Surrogate-model predictions for possibly hypothetical materials (not simulated directly):

formula	functional	remark	electron injection barrier [eV]
amorphous Zr0.8La0.2O1.9–GaN interface	ML-r2SCAN with hybrid band edges	a learned potential made the glass; this method failed a lab check	1.47
amorphous Sr0.8Hf0.2O1.2–4H-SiC interface	ML-r2SCAN with hybrid band edges	a learned potential made the glass; this method failed a lab check	-0.39
amorphous AlErO3 on 4H-SiC	ML-r2SCAN with hybrid band edges	a learned potential made the glass; this method failed a lab check; 4f levels left out	0.67
amorphous Al2Mg2O5–SiGe3 interface	ML-r2SCAN with hybrid band edges	a learned potential made the glass; this method failed a lab check	2.29
amorphous Si0.8Nb0.2O1.8N0.2 on 4H-SiC	ML-r2SCAN with hybrid band edges	a learned potential made the glass; this method failed a lab check	1.24
amorphous Hf0.6Sc0.4O1.54N0.17 on GaN	ML-r2SCAN with hybrid band edges	a learned potential made the glass; this method failed a lab check	1.54
amorphous Y0.6Si0.4O1.7–GaN interface	ML-r2SCAN with hybrid band edges	a learned potential made the glass; this method failed a lab check	2.50
amorphous Nd0.7Ho0.3O1.5–4H-SiC interface	ML-r2SCAN with hybrid band edges	a learned potential made the glass; this method failed a lab check; 4f levels left out	-0.24
amorphous Bi0.5Mg0.5O0.91N0.23–1L WS2 interface	ML-r2SCAN with hybrid band edges	a learned potential made the glass; this method failed a lab check	1.06
amorphous Sr0.7Zr0.3O1.3–4H-SiC interface	ML-r2SCAN with hybrid band edges	a learned potential made the glass; this method failed a lab check	-0.22
amorphous SrO–Ge interface	ML-r2SCAN with hybrid band edges	a learned potential made the glass; this method failed a lab check	1.66
amorphous Ti2Nb2O9–GaN interface	ML-r2SCAN with hybrid band edges	a learned potential made the glass; this method failed a lab check	0.72
amorphous Pr0.7Zn0.3O0.82N0.35–GaN interface	ML-r2SCAN with hybrid band edges	a learned potential made the glass; this method failed a lab check; 4f levels left out	0.45
amorphous Ti0.5Y0.5O1.07N0.46 on GaP	ML-r2SCAN with hybrid band edges	a learned potential made the glass; this method failed a lab check	0.39
amorphous SiO0.8N0.8–AlGaAs2 interface	ML-r2SCAN with hybrid band edges	a learned potential made the glass; this method failed a lab check	2.24
amorphous Tm0.7La0.3Se1.29P0.14–Ge7Sn interface	ML-r2SCAN with hybrid band edges	a learned potential made the glass; this method failed a lab check; 4f levels left out	2.01